KLa$_6$Sb$_5$As$_4$Au [Fmmm] | ML-r²SCAN+rVV10 | interband ε2 (2 eV): 10
Si$_3$Cu$_3$Ga$_8$ [Immm] | ML-r2SCAN | interband ε2 (2 eV): 36
RhNiCuZn [P4mm] | ML-r2SCAN | interband ε2 (2 eV): 20
V$_4$N$_2$O [C2/m] | ML-r2SCAN | interband ε2 (2 eV): 24
ScTaC2 [R-3m] | ML-r2SCAN | interband ε2 (2 eV): 15
Mn2Rh [Cmcm] | ML-r2SCAN | interband ε2 (2 eV): 32
Ga$_4$IrCa [Cmcm] | ML-r2SCAN | interband ε2 (2 eV): 20
AuAlSr$_2$ [P$\bar{3}$m1] | ML-r2SCAN | interband ε2 (2 eV): 8